Estimated by a model fitted to DFT

According to ML-estimated HSE06, the magnesium–lutetium complex (MgHf–LuHf) in monoclinic hafnium oxide has an Eb (Fermi level at the host's own trapped hole's level, isolated defects minus complex) of 0.64 eV.
According to ML-estimated HSE06, the sodium–chlorine complex (NaZr–ClO) in monoclinic zirconia (No. 14) has an Eb (neutral pair from neutral constituents, isolated defects minus complex) of 6.13 eV.
At the surrogate HSE06 level, P on Si's site next to Te on Si's site in 4H-SiC (P63mc) shows an Eb (Fermi energy at mid-gap, isolated defects minus complex) of -0.91 eV.
At the ML-predicted HSE06 level, Ga on O's site next to La on Ti's site in rutile TiO2 (P42/mnm) (remark: shallow levels aren't counted) shows a (2-/1-) CTL above the VBM of 2.71 eV.